A fitted model's guesses for possibly hypothetical materials:

We ran ML-r2SCAN+U+rVV10 on the calcium manganese thallium chloride CaMn6Tl6Cl20 in Ima2, orthorhombic and found that its estimated Eg is 3.8 eV.
We ran ML-r²SCAN on Y2UAl2Cu5Ni5 in Pmmm, orthorhombic and found that its estimated Eg is 0.0 eV.
When BaSrTiRuO6 in P21/m, monoclinic is calculated with ML-r2SCANh, the estimated Eg is 0.7 eV.
We ran ML-r²SCAN on the V-Mo-Pt-Rh compound V15Mo13Pt3Rh4 in P-1, triclinic and found that its estimated Eg is 0.0 eV.
When the Ba-Ni-Au compound Ba2Ni2Au in R-3m, rhombohedral is calculated with ML-r²SCAN, the estimated Eg is 0.0 eV.
When the aluminum titanium molybdenum nitride AlTi3Mo2N3 in P4/mmm, tetragonal is calculated with ML-r²SCAN, the estimated Eg is 0.0 eV.
We ran ML-r²SCAN on Zr6TaTi3Ag2C8 in C2/m and found that its estimated Eg is 0.0 eV.
We ran ML-r²SCAN on the Mg-Ir-Zn compound MgIr2Zn5 in Amm2, orthorhombic and found that its estimated Eg is 0.0 eV.